Throughout this document, values are a machine-learned model's estimates of what the named functional would produce, not calculations or measurements. Some random noise has been added.

Based on ML-HSE, the binding energy (positive if they attract) (between neutral defects) for the P_Si–H_i pair in zincblende Si0.5Ge0.5 (ordered arrangement of the alloy atoms) is estimated at 0.9 eV.
The ML-r2SCAN+rVV10 result for the relaxed work of separation (impurity left on the energetically preferred surface) of GaN (10-10) covered first with an amount of Cl equivalent to 0.17 ML and then with Nb (110) (remark: this method failed its lab check) is 1.55 J m-2.
According to ML-r²SCAN, the energy of segregation (dopant at the optimal interface site minus dopant in the semiconductor) for the S interstitial at the Si (111) face beneath a layer of PdTe (remark: an idealized interface) equals -2.1 eV.
The value we adopt for the ML-HSE pair binding energy for neutral defects (positive if bound) of a Na dopant on a Ge site adjacent to a Sr dopant on a Si site in zinc blende Si<sub>0.5</sub>Ge<sub>0.5</sub> (F-43m, alloy with ordered site occupancy) is 3.3 eV.
If you need the defect-pair binding energy for Sn on the Mo sublattice as a nearest neighbour of one Al atom adsorbed on the sheet in ML MoSe2 (remark: all defects neutral), ML-HSE gives about 2.5 eV.
Going by ML-r2SCAN+rVV10, the relaxed separation work (lower of the values for leaving the impurity on the film or on the substrate) for the Zn (0001)/rutile-type SiO2 (100) interface with 7.2 atoms/nm² of F (remark: this method failed a lab check: a work of adhesion's change between two substrates) should be about 0.9 J m-2.
The binding energy (positive if they attract) (between neutral defects) for the Ag interstitial complexed with the H interstitial in CuAu-I ordered In0.5Ga0.5As (ordered alloy structure), according to ML-HSE, is 0.4 eV.
Turning to Rh (111) deposited over an amount of F equivalent to 0.64 ML on KTaO3 (110) (remark: not checked against measurements), the ML-r²SCAN film-substrate work of separation (including relaxation, with the impurity remaining on the surface where it is more stable) amounts to about 1.4 J m-2.
ML-r2SCAN+rVV10 puts the relaxed interfacial work of separation for an interface holding B at a dose of 2.1e14 cm^-2 between TiN (001) and Ti-terminated Ti3AlC2 (0001) (remark: this method has passed no lab check, and failed one on pairs that react) at 2.9 J m-2.
